Predictions of a model fitted to DFT for real and hypothetical materials:

ML-HSE06 + spin-orbit coupling predicts that AlAs0.0625Sb0.9375/InAs0.0625P0.9375 on InAs0.625P0.375(001) (remark: this method failed a lab check) has a valence band lineup (AlAs0.0625Sb0.9375 measured from InAs0.0625P0.9375) of 0.6 eV.
ML-DFT-r2SCAN gives tetragonal Mg5Ag3 in P-4m2 a shear elastic modulus of 27 GPa.
ML-DFT-r2SCAN predicts that paired In-on-Cu and Cu-on-In antisites in tetragonal Zr2CuIn in I-42m (charge: 0) has a site-exchange energy for two neighboring atoms of 0.5 eV.
ML-RPBE gives a (013)-oriented orthorhombic U5Sb4Se surface in Immm a DFT-RPBE adsorption energy E_ads of N of -1.3 eV.
ML-DFT-r2SCAN gives an amorphous SiO2–HfO2 dielectric stack incorporating a layer of B–Ra–O with cation fractions of 50% B and 50% Ra (remark: a learned potential made the glass; this method failed a lab check; the HfO2 is largely crystalline) a threshold voltage shift ΔV_th of -0.93 V.
ML-r2SCAN+U and HSE06 gives Li2MnCrO4 in C2/c a static dielectric constant κ of 14.
ML-HSE06 + spin-orbit coupling predicts that InP0.4375As0.5625/GaAs (substrate: GaAs(110)) (remark: this method failed a lab check) has a conduction band lineup (GaAs measured from InAs0.5625P0.4375) of 0.4 eV.
ML-DFT-r2SCAN gives LiSr4B3N6 in Im-3m a m_h of 1.0 m_0.
ML-r2SCAN+rVV10 predicts that amorphous Al42Si33Hf25 oxynitride with 46% N (remark: a learned potential made the glass) has an energy of formation from the elements of -2.3 eV atom⁻¹.
ML-r2SCAN+rVV10 gives a Va_Te× center in tetragonal Ba4Na2Sn2Te5S4 in I-42m (Te-rich) a defect formation energy of 1.3 eV.
ML-RPBE gives a (001)-oriented tetragonal Ru7Al surface in I4/mmm a *NH2 adsorption energy ΔE from RPBE of -0.3 eV.
ML-DFT-r2SCAN gives paired Ga-on-Cr and Cr-on-Ga antisites in orthorhombic Ga3Cr in Cmce (charge: 0) a site-exchange energy for two neighboring atoms of 1.4 eV.